# Neural-network predictions for real and hypothetical materials (not simulated directly)

At the ML-hybrid DFT (HSE06) level, an O monovacancy in GeO2 (Pna21, no. 33) (remark: further charges may be stable) shows a transition level above valence band (+1/0) of 1.9 eV. At the ML-RPBE level, a (001)-oriented surface of Ga2ZnS4 (I-42m, no. 121) shows an adsorption energy of N by RPBE of 2.3 eV. At the ML-DFT (r2SCAN) level, WZr on amorphous HfSiO4 (remark: a learned potential made the glass) shows a unrelaxed work of separation of 2.4 J/m². At the ML-DFT (r2SCAN) level, ZnRu2La5 (I4/mcm, no. 140) shows a formation energy of -0.3 eV/atom. At the ML-r2SCAN+rVV10 level, Ca8Cs2As3P3O2 (I4/mcm, no. 140) shows a mean electron effective mass of 1.0 m_e. At the ML-r2SCAN with hybrid band edges level, the Y0.9Si0.1O1.33N0.15/Si interface (remark: a learned potential made the glass; this method failed a lab check) shows an electron barrier of 1.6 eV. At the ML-r2SCAN+rVV10 level, the CsCl-type PrCd(100)/orthorhombic Si2CN4(100) interface (remark: this method failed a lab check) shows a work of separation of 2.1 J/m². At the ML-r2SCAN+rVV10 level, HfMgLi2S4 (C2/m, no. 12) shows a formation energy of -1.7 eV/atom. According to ML-r2SCAN+rVV10 with HSE06 band edges, the tetragonal Ag2BaGeS4(001)/defect chalcopyrite ZnAl2Te4(100) heterojunction has a valence offset (film less substrate) of 0.8 eV. At the ML-DFT (r2SCAN) level, Pd2SnZn6La7 (Cmcm, no. 63) shows a shear modulus of 21 GPa. According to ML-DFT (r2SCAN), Rh5BaSb2 (Immm, no. 71) has a shear modulus of 51 GPa. According to ML-DFT (r2SCAN), Rh4Mg3P (R-3m, no. 166) has a predicted band gap of 0.0 eV.